| formula | functional | remark | ΦBn [eV] |
|---|---|---|---|
| HfOs on AlGaN2(10-10) | ML-r2SCAN with HSE06 band edges | this method failed a lab check | 1.43 |